Surrogate-model predictions

bulk 2H-WSe2, diffusion of interstitial Au, q=+1; ML-predicted r2SCAN; migration barrier 0.81 eV